Estimates, from a fitted model

Each compound, then its ML-estimated Debye temperature [K]
CeSb3 = 210
Au0.14Pd0.86Te2 = 210
Sc0.2AlRh0.8S3 = 400
Bi2Li = 130
CsEu7GeS16Si3 = 240
Cd2S7Y2 = 270
Ca6PtZn11 = 280
Ba2KSe2 = 180